Approximate values: calculated results with some random noise added.

As for diffusion of interstitial titanium in SiC (P63mc, hexagonal, 4H, +2 charge state, unpaired electrons: 2), the upper limit of the migration energy for three-dimensional diffusion with approximate r2SCAN comes out at about 4.06 eV.
Result for the scandium–vacancy pair moving on the zirconium sublattice in zirconium oxide ZrO2 (P21/c, monoclinic, monoclinic, -5 charge state) (remark: The guest and the vacancy have formal charges of one sign, so they may repel, and be kept together only by the definition), approximate r2SCAN level, (1 0 0) in-plane migration barrier (upper bound): about 2.5 eV.
Within approximate r2SCAN, the upper limit of the migration energy for three-dimensional diffusion for diffusion of interstitial phosphorus in gallium oxide Ga2O3 (C2/m, monoclinic, β-phase, +5 charge state) (remark: In r2SCAN a form with the displaced host atom further from the guest, or the host further rearranged, lies up to 0.2 eV below the lowest compact form) comes to about 3.85 eV.
We consider diffusion of interstitial potassium in aluminum oxide Al2O3 (R-3c, rhombohedral, corundum, +1 charge state), for which the approximate r2SCAN upper limit of the migration energy for three-dimensional diffusion is 3.02 eV.
The approximate r2SCAN value of the upper limit of the migration energy for three-dimensional diffusion for B migration by the interstitial mechanism in HfSiO4 (I41/amd, zircon-type, charge -1) is about 1.0 eV.
Within approximate r2SCAN, the upper limit of the migration energy for three-dimensional diffusion for diffusion of interstitial phosphorus in ordered In0.5Ga0.5As (P-4m2, tetragonal, ordered zinc-blende, +1 charge state) comes to about 0.96 eV.
The approximate r2SCAN value of the upper limit of the migration energy for three-dimensional diffusion for diffusion of interstitial germanium in aluminum nitride AlN (P63mc, hexagonal, wurtzite, neutral) is 1.77 eV.
Here the upper limit of the migration energy for three-dimensional diffusion for diffusion of interstitial hydrogen in lanthanum oxide La2O3 (P-3m1, trigonal, hexagonal, -1 charge state) is given by approximate r2SCAN as about 1.33 eV.
In this work, the upper limit of the migration energy for three-dimensional diffusion for the tin–vacancy pair moving on the germanium sublattice in GeO2 (P42/mnm, tetragonal, rutile, -4 charge state) at the approximate r2SCAN level is 3.2 eV.
According to approximate r2SCAN, the upper limit of the migration energy for three-dimensional diffusion for diffusion of interstitial sulfur in indium gallium zinc oxide InGaZnO4 (P2/m, monoclinic, ordered crystalline, neutral) equals 2.4 eV.
The approximate r2SCAN value of the upper limit of the migration energy for three-dimensional diffusion for the tantalum–vacancy pair moving on the hafnium sublattice in hafnium oxide HfO2 (P21/c, monoclinic, monoclinic, -3 charge state) is 4.26 eV.
For a system consisting of diffusion of interstitial phosphorus in SiC (P63mc, hexagonal, 4H, -1 charge state), the approximate r2SCAN upper limit of the migration energy for three-dimensional diffusion is about 2.0 eV.
